ML-r2SCAN+rVV10 predicts that antifluorite Rh2P (100) on tetragonal SrS2 (112) (remark: this method failed a lab check) has a work of separation of 2.28 J/m².
an ML model of the study of adsorption in HSE06 (starting from r2SCAN's structures) predicts that the (001) face of ZrPt2 in C2/m, #12 has an adsorption energy of O by HSE06 of 0.29 eV.